compound  method  remark  Ec − EF at the interface [eV]
TiTe₂(0001)/AgBr(111) interface  ML-r2SCAN+rVV10 with HSE06 band edges  this method failed a lab check  1.4
P4/mmm MnGa(101) on F-43m AlAs(110)  ML-r2SCAN+rVV10 with HSE06 band edges  this method failed a lab check  0.7
Pb(111)/PtS(101) interface  ML-r2SCAN+rVV10 with HSE06 band edges  this method failed a lab check  0.8
LaRu₂(110)/RuGa₂(001) interface  ML-r2SCAN+rVV10 with HSE06 band edges  this method failed a lab check  0.9
P6/mmm YCu5(10-10) on Fm-3m CsF(100)  ML-r2SCAN+rVV10 with HSE06 band edges  this method failed a lab check  1.1
ZrRu(100)/Y₂MoO₆(110) interface  ML-r2SCAN+rVV10 with HSE06 band edges  this method failed a lab check  0.3
P21/m Nb2Se3(10-1) on P41212 SiO2(100)  ML-r2SCAN+rVV10 with HSE06 band edges  this method failed a lab check  3.4
CoPt(001)/Sr₂Si(001) interface  ML-r2SCAN+rVV10 with HSE06 band edges  this method failed a lab check  0.5
MoN(112̄0)/ZnP₂(001) interface  ML-r2SCAN+rVV10 with HSE06 band edges  this method failed a lab check  0.9
Ti₂AlN(0001)/AlGaN₂(100) [wurtzite (11-20)] interface, fit 3  ML-r2SCAN+rVV10 with HSE06 band edges  this method failed a lab check  1.4
NbP(101)/GdNbO₄(221̄) interface  ML-r2SCAN+rVV10 with HSE06 band edges  this method failed a lab check; 4f levels left out  1.2
Fm-3m NbC(100) on R-3m Bi2Te3(0001)  ML-r2SCAN+rVV10 with HSE06 band edges  this method failed a lab check  -0.9
Pd₂Si(112̄1)/As₂SO₆(001) interface  ML-r2SCAN+rVV10 with HSE06 band edges  this method failed a lab check  2.4
PtSe₂(0001)/La₂O₂Se(0001) interface  ML-r2SCAN+rVV10 with HSE06 band edges  this method failed a lab check  2.9
TaIr₃(110)/KMgF₃(110) interface, fit 3  ML-r2SCAN+rVV10 with HSE06 band edges  this method failed a lab check  3.1
FeCo(110)/Cu₃NbSe₄(110) interface, fit 2  ML-r2SCAN+rVV10 with HSE06 band edges  this method failed a lab check  0.8
Ba₂Nb₅O₉(001)/BaAgSb(101̄0) interface  ML-r2SCAN+rVV10 with HSE06 band edges  this method failed a lab check  0.2
LaGa₂(0001)/Ga₂AsP(100) [zincblende (110)] interface  ML-r2SCAN+rVV10 with HSE06 band edges  this method failed a lab check  1.1
Re(0001)/Sr₂PdO₃(001) interface  ML-r2SCAN+rVV10 with HSE06 band edges  this method failed a lab check  0.5
NbB(010)/BaAl₂O₄(0001) interface  ML-r2SCAN+rVV10 with HSE06 band edges  this method failed a lab check  1.0
Al(100)/MnSe(100) interface  ML-r2SCAN+rVV10 with HSE06 band edges  this method failed a lab check  1.3
Zr₂Si(101)/AlOF(0001) (R3̄m) interface  ML-r2SCAN+rVV10 with HSE06 band edges  this method failed a lab check  1.1
Zr₂Ni(211)/GaS(0001) interface  ML-r2SCAN+rVV10 with HSE06 band edges  this method failed a lab check  1.2
Fm-3m TiN(100) on Cmc21 Bi2SiO5(110)  ML-r2SCAN+rVV10 with HSE06 band edges  this method failed a lab check  0.5